Surrogate-model predictions for real and hypothetical materials

With ML-r2SCAN meta-GGA, we obtain for CsBa2IO6 (R3) a hole mass (in the ab plane) of 7.6 m_e.
With ML-r2SCAN meta-GGA, we obtain for BaYAuSe3 (P2_1/m) a density of 6.56 g/cm³.
Calculations on Nb2Tl9PO12 (Cm) with ML-r2SCAN shifted to the HSE06 gap yield an efficiency of an ideal solar cell 0.5 μm thick by direct absorption of 8.6 %.
Calculations on LiGeSbSe3 (P3m1) with ML-r2SCAN+U+rVV10 and HSE06 yield a size of hydrostatic d of 15.28 pC/N.
With ML-r2SCAN+rVV10, we obtain for CoO(PO4) (P4/n) a largest atomic moment of 2.38 μB.
Calculations on Na3EuV2O8 (R3) with ML-r2SCAN meta-GGA yield an elastic constant (C13) of 44 GPa.
With ML-r2SCAN meta-GGA, we obtain for Ti2O(PO4)2 (P-1) a refractive index of 1.80.
With ML-r2SCAN meta-GGA, we obtain for Bi6MgO8(SeO4)2 (C2) an elastic constant (C11) of 99 GPa.